Predictions of a model fitted to DFT for real and hypothetical materials (not first-principles results)

When a-S48Se42P10 is calculated with ML-r2SCAN+rVV10 (remark: a learned potential made the glass), the Young's modulus (Y) is 10.9 GPa.
When amorphous Al44Sr24Co20Si12 oxide is calculated with ML-r2SCAN+rVV10 (remark: a learned potential made the glass), the Young's modulus (Y) is 81 GPa.
We ran ML-r2SCAN+rVV10 on a-W0.73Mg0.23Hf0.04O1.47N0.69 (remark: a learned potential made the glass) and found that its Young's modulus (Y) is 85 GPa.
When a-S38Ge28Te19Cu15 is calculated with ML-r2SCAN+rVV10 (remark: a learned potential made the glass), the Young's modulus (Y) is 28.8 GPa.
We ran ML-r2SCAN+rVV10 on a-Zn0.78B0.22O0.42N0.46 (remark: a learned potential made the glass) and found that its Young's modulus (Y) is 94 GPa.
When a-Se48Ge23Sb19Te10 is calculated with ML-r2SCAN+rVV10 (remark: a learned potential made the glass), the Young's modulus (Y) is 20.7 GPa.
When a-Ga31Te27Ge24S18 is calculated with ML-r2SCAN+rVV10 (remark: a learned potential made the glass), the Young's modulus (Y) is 44.6 GPa.
We ran ML-r2SCAN+rVV10 on a-SnO2-ZnO-ZrO2-SiO2 (molar ratio 50:27:11:12) (remark: a learned potential made the glass) and found that its Young's modulus (Y) is 114 GPa.
We ran ML-r2SCAN+rVV10 on a-CaO-GeO2-In2O3 (molar ratio 61.3:31.2:7.5) (remark: a learned potential made the glass) and found that its Young's modulus (Y) is 76 GPa.
We ran ML-r2SCAN+rVV10 on a-B2O3-GeO2 (molar ratio 51.5:48.5) (remark: a learned potential made the glass) and found that its Young's modulus (Y) is 31.1 GPa.
When a-Sb37Se34Te29 is calculated with ML-r2SCAN+rVV10 (remark: a learned potential made the glass), the Young's modulus (Y) is 20.0 GPa.
We ran ML-r2SCAN+rVV10 on amorphous Ti48Hf47La5 oxide (remark: a learned potential made the glass) and found that its Young's modulus (Y) is 132 GPa.
We ran ML-r2SCAN+rVV10 on a-Zr0.87Hf0.13O2 (remark: a learned potential made the glass) and found that its Young's modulus (Y) is 142 GPa.
When amorphous HfO2-doped La2O3 (13.1 mol% HfO2) is calculated with ML-r2SCAN+rVV10 (remark: a learned potential made the glass), the Young's modulus (Y) is 80 GPa.
We ran ML-r2SCAN meta-GGA on Ti87Si10Hf3 amorphous alloy (remark: a learned potential made the glass; the modulus is about 15% above a fully relaxed glass's) and found that its Young's modulus (Y) is 105 GPa.
When a-Te57Ge24As19 is calculated with ML-r2SCAN+rVV10 (remark: a learned potential made the glass), the Young's modulus (Y) is 21.6 GPa.
We ran ML-r2SCAN+rVV10 on a-Se49As41In7Ge3 (remark: a learned potential made the glass) and found that its Young's modulus (Y) is 19.8 GPa.
When a-Al2O3-B2O3-BaO-TiO2 (molar ratio 31.7:27:31.7:9.5) is calculated with ML-r2SCAN+rVV10 (remark: a learned potential made the glass), the Young's modulus (Y) is 58 GPa.
When a-S50Se28As22 is calculated with ML-r2SCAN+rVV10 (remark: a learned potential made the glass), the Young's modulus (Y) is 12.1 GPa.
We ran ML-r2SCAN+rVV10 on a-Sb54Te25Se21 (remark: a learned potential made the glass) and found that its Young's modulus (Y) is 23.5 GPa.
When Fe72B19Co9 amorphous alloy is calculated with ML-r2SCAN meta-GGA (remark: a learned potential made the glass; the modulus is about 15% above a fully relaxed glass's), the Young's modulus (Y) is 174 GPa.
We ran ML-r2SCAN+rVV10 on a-SnO2-HfO2-WO3-ZnO (molar ratio 51:22:20:7) (remark: a learned potential made the glass) and found that its Young's modulus (Y) is 105 GPa.
When amorphous Hf83Ba12Si5 oxide is calculated with ML-r2SCAN+rVV10 (remark: a learned potential made the glass), the Young's modulus (Y) is 120 GPa.
We ran ML-r2SCAN+rVV10 on a-Al2O3-P2O5-B2O3-SiO2 (molar ratio 50.4:14.2:12.4:23) (remark: a learned potential made the glass) and found that its Young's modulus (Y) is 90 GPa.